Learned estimates of DFT results for possibly hypothetical materials.

## SrRu3Sn6 in Cmcm
ML-DFT-r2SCAN results
bulk modulus: 90 GPa

## Ca8AuIn2 in C2/m
ML-DFT-r2SCAN results
bulk modulus: 28.1 GPa

## Zr2SiC in No. 63
ML-DFT-r2SCAN results
bulk modulus: 169 GPa

## Y8PSe4S3 in No. 166
ML-DFT-r2SCAN results
bulk modulus: 87 GPa

## Hf4Fe2Al5 in No. 10
ML-DFT-r2SCAN results
bulk modulus: 115 GPa

## Mg3Hf4N7 in I4/mmm
ML-DFT-r2SCAN results
bulk modulus: 228 GPa

## NbMo6Te6 in No. 12
ML-r2SCAN+rVV10 results
bulk modulus: 41.0 GPa

## InWN2 in No. 12
ML-DFT-r2SCAN results
bulk modulus: 166 GPa